Every entry in this file is a machine-learned estimate of what the listed functional would return, not a calculated or measured result. Some random noise has been added.

The binding energy (drop in energy from two distant neutral defects to one neutral pair) that ML-HSE06 assigns to Au at an interstitial site as a nearest neighbour of Pt occupying one Si site in SiGe, ordered as zinc blende (the real alloy is random) is about 1.72 eV.
The ML-HSE06 data give the interstitial binding energy (relative to the existing neutral cluster and a distant neutral interstitial, positive if bound) for H at an interstitial site held at a single PV defect in germanium as 2.24 eV.
The ML-HSE06 prediction for the defect-defect binding energy of the Ti vacancy in tetragonal SrTiO3 after capturing an interstitial Pd atom (remark: all defects neutral) is about 7.6 eV.
The ML-HSE06 pairing energy (isolated neutral defects minus neutral pair, positive if bound) for the F_i defect directly beside interstitial C in InP (F-43m) is 0.7 eV.
For the F_i defect at the Ge(001) face beneath a layer of LaRh3 (remark: an idealized interface), the segregation energy expected from ML-r2SCAN is about -2.61 eV.
